Neural-network predictions for materials that may not exist (not first-principles results).

## KN<sub>4</sub>Ti<sub>3</sub>(20-21) slab in P3m1
ML-RPBE results
H adsorption energy (RPBE): -0.5 eV

## NiO<sub>9</sub>V<sub>3</sub> in C2
ML-r2SCAN+U results
predicted band gap: 0.8 eV

## Ca<sub>4</sub>O<sub>9</sub>Ru<sub>2</sub> in P2<sub>1</sub>/c
ML-r2SCAN+U and HSE06 results
low-frequency dielectric constant: 21

## Ni<sub>3</sub>Mo metallic glass
ML-r²SCAN results
remark: a learned potential made the glass
E<sub>form</sub>: 0.1 eV/atom

## arsenene monolayer contacted by Tl(10-10)
ML-r2SCAN+rVV10 with HSE06 band edges results
remark: this method failed a lab check
Φ<sub>Bn</sub>: 0.5 eV

## CaZrV2O8 in I-4m2, N on O's site, in the growth that favours it most
ML-r2SCAN with HSE06 band edges results
remark: further charges may be stable
defect formation energy at mid-gap: 3.8 eV

## KO<sub>7</sub>SbZn<sub>4</sub> in P6<sub>3</sub>mc
ML-r²SCAN results
isotopically pure average lattice thermal conductivity at 300 K (r2SCAN, BTE): 5 W/m-K

## As<sub>6</sub>BaO<sub>12</sub> in P4/n
ML-r²SCAN results
remark: without LO-TO splitting
maximum zone-center phonon frequency (no LO-TO splitting): 901 1/cm

## CaNi2Cu in R-3m
ML-r²SCAN results
formation enthalpy: -0.1 eV/atom

## Ni<sub>3</sub>Si<sub>4</sub>TiZr<sub>2</sub> in P-4m2
ML-r²SCAN results
predicted band gap: 0.0 eV

## ClNiO<sub>8</sub>Si<sub>2</sub> in P-1
ML-r²SCAN results
high-frequency dielectric constant: 3.1

## AlSb(110) contacted by HfGa<sub>2</sub>
ML-r²SCAN results
γ<sub>int</sub>: 1.0 J/m2

## amorphous P70N30 at 3.486 g/cm³
ML-r2SCAN+rVV10 results
remark: a learned potential made the glass
E<sub>form</sub>: -0.1 eV/atom

## F<sub>5</sub>N<sub>4</sub>ScSi<sub>2</sub>Sr<sub>3</sub> in Cm, interstitial F (F<sub>i</sub>) diffusion, ion charge: -1, path: the easiest
ML-r2SCAN on a learned potential's paths results
migration energy barrier: 0.4 eV

## Mo<sub>2</sub>Si<sub>3</sub>Ti<sub>3</sub> in Amm2
ML-r2SCAN+rVV10 results
predicted band gap: 0.0 eV

## In13CuSn6Se12S8 in Amm2, In on Cu's site
ML-r2SCAN+rVV10 with HSE06 band edges results
remark: further charges may be stable
(+/0) CTL above the VBM: 1.0 eV